# Predictions of a model fitted to DFT

[ML-r2SCAN+U+rVV10] monoclinic RbNaMnBr₄ [#11]: formation energy = -1.58 eV per atom
[an ML model of a dielectric-dependent hybrid + SOC] interface of β-(AlₓGa₁₋ₓ)₂O₃ (x = 0.375) with β-Al₀.₂₅In₀.₅Ga₁.₂₅O₃ on a (010) β-In₀.₂₅Ga₁.₇₅O₃ substrate (remark: this method failed a lab check): hole barrier from the first layer into the second = -0.07 eV
[ML-HSE] triclinic ZnTaO₃F [#2], In_Zn (remark: further charges may be stable): transition level above valence band (+1/0) = 4.81 eV
[ML-r2SCAN+rVV10] melt-quenched amorphous germanium-selenium (67 at.% Ge and 33 at.% Se) (remark: a learned potential made the glass): formation energy = 0.02 eV/atom
[ML-r2SCAN+rVV10] orthorhombic Cs₃RbI₄ [#65]: mean electron effective mass = 0.36 electron masses
[ML-r²SCAN] amorphous SiO2/HfO2 with an oxide layer of 75% Bi and 25% Ca (remark: a learned potential made the glass; this method failed a lab check; the HfO2 is largely crystalline): threshold shift = -0.807 V
[ML-r2SCAN+rVV10] melt-quenched amorphous Ta₁₂.₄Bi₉.₇Ti₇.₇La₃.₇O₆₆.₅ (remark: a learned potential made the glass): density = 7.29 g/cm³
[ML-r2SCAN+rVV10] hexagonal C [#194], Sb at infinite dilution: heat of solution from its element = 7.29 eV
[ML-r2SCAN+rVV10] orthorhombic ScPtAs [#62]: estimated band gap = 0.00 eV
[ML-r²SCAN] trigonal LuFeTeO₆ [#163]: shear modulus = 79 GPa
[ML-r2SCAN+rVV10] orthorhombic Zn₃BiBS₃O₂ [#54]: bulk modulus = 59 GPa
[ML-HSE06 + SOC] interface of In₀.₃₁₂₅Ga₀.₆₈₇₅As₀.₇₅Sb₀.₂₅ with AlₓGa₁₋ₓSb (x = 0.8125) on a (001) InAs substrate (remark: this method failed a lab check): electron barrier from the first layer into the second = 1.14 eV